Values estimated by a neural network for materials that may not exist (not simulated directly).

Q: What does ML-DFT (r2SCAN) give for orthorhombic V2Pd9Ru (Pbca)?
A: The reflectance at 550 nm is 67.1 %.

Task: estimate the ML-r²SCAN+rVV10 result for glassy Zn0.5Sn0.39W0.11O1.61 (remark: a learned potential made the glass).
Answer: avg. CN of cations 5.09

Q: What does ML-DFT (r2SCAN) give for trigonal RbSr4As2PPd4 (P31m)?
A: The L* is 68.2.

Task: estimate the ML-r²SCAN, against HSE06's band edges result for P on S's site in K3Y3AgMg4GaSe3S9 (P3).
Answer: trap depth of the deepest defect level, relative to the nearest band edge 0.87 eV

Task: estimate the ML-DFT (r2SCAN) result for tetragonal MgNd2CoS5 (I4/mcm) (remark: 4f moments left out).
Answer: bandwidth of spin-wave excitations 17.2 meV

Task: estimate the ML-r²SCAN+rVV10 result for rhombohedral MgSnGeI6 (R-3).
Answer: crystal density 4.87 g/cm3

Q: What does ML-DFT (r2SCAN) give for a neutral Sn monovacancy in tetragonal SnAl (P4/mmm) (Sn-rich conditions)?
A: The ΔEf without atomic relaxation is 0.74 eV.

Q: What does ML-DFT (r2SCAN) give for trigonal TaBe2W3 (P-3m1)?
A: The crystal density is 15.7 g/cm3.